Sr3Ga2O6 [P-1], (110) surface, from the bulk band edges / ML-hybrid DFT (HSE06) / VBM depth below vacuum: 5.34 eV
ScSbTe3 [Pnma, #62], Mg-on-Sc substitution / ML-r2SCAN+rVV10 with HSE06 band edges (remark: further charges may be stable) / E(0/−1) - E_VBM: 0.00 eV
amorphous Zn41Hf30Sn20In9 oxide / ML-r2SCAN+rVV10 (remark: a learned potential made the glass) / mass density (ρ): 7.31 g/cm³
Cd0.4375Mg0.5625S0.8125Te0.1875/In0.5Al0.5As0.625Sb0.375 on GaSb(110) / ML-HSE06+SOC (remark: this method failed a lab check) / conduction band lineup (In0.5Al0.5As0.625Sb0.375 measured from Cd0.4375Mg0.5625S0.8125Te0.1875): 0.11 eV
Mg5Ni4Ga [P4/mmm, #123] / ML-DFT (r2SCAN) / compression modulus: 83 GPa
NiAl(110)/perovskite CaSnO3(001) Schottky contact, fit 2 / ML-r2SCAN+rVV10 with HSE06 band edges (remark: this method failed a lab check) / φBn: 0.34 eV
(11-1) Ba2Pt2In3 surface [C2/m, #12] / ML-DFT (r2SCAN) / γ_surf: 0.65 J m⁻²
Ag2HfF6 [P-62m, #189], Ag on the F site / ML-r2SCAN with HSE06 band edges (remark: further charges may be stable) / E(0/−1) - E_VBM: 3.39 eV
Nb5AlVGe2Sb4 [P1, #1] / ML-DFT (r2SCAN) / compression modulus: 138 GPa
CaMnFeAgP3 [I-4m2, #119] / ML-DFT (r2SCAN) / Drude plasma energy ħΩ_p: 2.30 eV
C22H20CuN4O6 [P-1, #2] / ML-DFT (r2SCAN) / ion-clamped dielectric constant: 3.01
MgH2(110)/CaTiO3(010) stack / ML-r2SCAN+rVV10 (remark: this method failed a lab check) / work of separation per unit area: 1.27 J m⁻²
(11-20) BaSnTe2 surface [R-3m, #166] / ML-DFT (r2SCAN) / γ_surf: 0.28 J m⁻²
Ta2Ni on c-BN(110) / ML-DFT (r2SCAN) / areal energy density of the interface: 3.65 J m⁻²
CdCN2(11-20) on Na2Se(111) / ML-r2SCAN+rVV10 with HSE06 band edges / valence band lineup (CdCN2 measured from Na2Se): 0.05 eV
(010) TiSe5 surface [Cmcm, #63] / ML-r2SCAN+rVV10 / γ_surf: 0.15 J m⁻²